Crystal; Space group; System; Functional; Remark; Result
Ba2Nd3Ga7Pd8Au2; C2/m, No. 12; -; ML-r²SCAN; 4f levels left out; estimated bandgap energy 0.00 eV
CsTi22CuSb11; Ama2, No. 40; -; ML-r²SCAN; -; resistivity ρ at 300 K 148 μΩ·cm
K3BAs2; C2/c, No. 15; lithium interstitial defect; ML-DD-RSH-CAM; further charges may be stable; (+1/0) thermodynamic transition level above the valence band edge 2.59 eV
BaC4O9; P4/mmm, No. 123; barium diffusing interstitially, ion charge: 2, path: the easiest; ML-HSE06 on a learned potential's paths; -; migration barrier 1.60 eV
LaScO3/KTaO3 on KNbO3(001); -; -; an ML model of a dielectric-dependent hybrid+SOC; this method failed a lab check; conduction band lineup (second layer measured from the first layer) -2.57 eV
La2FeNi3Ge4; P-4m2, No. 115; -; ML-r²SCAN; -; formation enthalpy -0.64 eV per atom
BeSiAsP; Cc, No. 9; boron substituting for silicon; ML-r2SCAN with HSE06 band edges; further charges may be stable; (0/-1) thermodynamic transition level above the valence band edge 0.03 eV
KSbO3/KTa0.5Nb0.5O3 (substrate: Ba0.5Pb0.5Zr0.5Ti0.5O3(001)); -; -; an ML model of a dielectric-dependent hybrid+SOC; this method failed a lab check; valence band lineup (first layer measured from the second layer) -0.19 eV